Formula & Symmetry & Case & Method & Remark & Result \\
\hline
BaMgSn$_{2}$Se$_{6}$ & P2$_{1}$/c, no. 14 & neutral selenium vacancy, Se-rich & ML-r²SCAN+rVV10 & - & formation energy 1.13 eV \\
Ba$_{2}$HgAsP & Cmc2$_{1}$, no. 36 & - & ML-HSE06 & - & predicted band gap 0.66 eV \\
Dy$_{2}$Al$_{6}$Ag$_{2}$As$_{4}$Se$_{7}$ & P222$_{1}$, no. 17 & - & ML-r2SCAN & - & static dielectric constant 11.9 \\
Sr$_{2}$Ca$_{4}$Zr$_{3}$Ir$_{3}$O$_{18}$ & Cm, no. 8 & - & ML-r2SCAN & - & resistivity at 300 K 89 μΩ cm \\
3C-Ag(100) deposited on pyrochlore Gd$_{2}$Sn$_{2}$O$_{7}$(110) & - & - & ML-r²SCAN+rVV10 with HSE06 band edges & this method failed a lab check; 4f levels left out & electron barrier 1.62 eV \\
Mg2ZrSn & P4/nmm & (001) surface & ML-r2SCAN & - & work function 3.66 eV \\
In$_{3}$O$_{2}$(01$\bar{1}$5) surface & R$\bar{3}$m, no. 166 & - & ML-r²SCAN+rVV10 & - & surface energy 0.51 J/m² \\
La$_{2}$Er$_{18}$Hg$_{12}$Bi$_{3}$Sb$_{6}$Se$_{9}$ & P1, no. 1 & - & ML-HSE06 & 4f levels left out & predicted band gap 0.00 eV \\
Ta$_{4}$Co$_{5}$As$_{5}$ & I$\bar{4}$, no. 82 & silicon-for-arsenic substitution, in the growth that favours it most & ML-r²SCAN with HSE06 band edges & further charges may be stable & formation energy with Fermi level in mid gap 0.83 eV \\
crystalline CuRh electrode on amorphous Al$_{2}$O$_{3}$ & - & - & ML-r2SCAN & a learned potential made the glass & unrelaxed work of separation 1.14 J/m² \\
Sc$_{4}$GeB$_{4}$S(11$\bar{2}$2) surface & P$\bar{6}$m2, no. 187 & - & ML-r2SCAN & - & work function 3.41 eV \\
ZnIn$_{2}$S$_{4}$(110) surface & Fd$\bar{3}$m, no. 227 & from the bulk band edges & ML-HSE06 & - & ionization potential 7.33 eV \\
Mg2Cd3SeS4 & I-4m2 & (001) surface & ML-r²SCAN+rVV10 & - & surface energy 0.72 J/m² \\
ZnTe/InP on a (001) GaSb substrate & - & - & ML-HSE06 + spin-orbit coupling & this method failed a lab check & hole barrier from the first layer into the second 0.18 eV \\
YRuRh$_{2}$B & P4/mmm, no. 123 & - & ML-r2SCAN & - & formation energy -0.64 eV per atom \\
IrFeSb4C6O6F26 & P1 & - & ML-HSE06 & - & predicted band gap 2.61 eV \\